Calculated results with some random noise added

When N on O's site next to S on O's site in alpha-quartz SiO2 (P3221) is calculated with approximate DFT-HSE06 (remark: the host may rearrange around N_O–S_O(+3); N_O–S_O(+3) may not be converged; the host may rearrange around N_O–S_O(+2)), the (+3/+2) charge transition level below the CBM is 7.53 eV.
When the beryllium-oxygen pair (Be(B)–O(N)) in h-boron nitride is calculated with approximate DFT-HSE06 (remark: at or just beyond a band edge in HSE06), the (0/-1) charge transition level below the CBM is -0.65 eV.
We ran approximate DFT-HSE06 on the boron-carbon pair (B(Ga)–C(N)) in gallium nitride (remark: B_Ga–C_N(+4) has rearranged away from the named sites; B_Ga–C_N(+3) has rearranged away from the named sites) and found that its (+4/+3) charge transition level below the CBM is 3.15 eV.
We ran approximate DFT-HSE06 on the zirconium-hydrogen pair (Zr(Al)–H(i)) in aluminum nitride and found that its (+2/0) charge transition level below the CBM is 2.73 eV.